Estimates for ideal, clean interfaces

{"formula": "BaMoO3(111) grown on YPd3(111)", "xc": "ML-estimated r2SCAN+rVV10", "work of separation [J m-2]": 3.29}
{"formula": "TiO2(101) [P4_2/mnm] grown on PtF4(010)", "xc": "ML-estimated r2SCAN+rVV10", "work of separation [J m-2]": 1.02}
{"formula": "Ni2In3(0001) grown on MgB2(10-10)", "xc": "ML-estimated r2SCAN+rVV10", "work of separation [J m-2]": 2.19}
{"formula": "P63/mmc Ti2GaN(0001) on Fd-3m ZnCr2O4(111)", "xc": "ML-estimated r2SCAN+rVV10", "remark": "this method failed a lab check: work of separation", "work of separation [J m-2]": 3.51}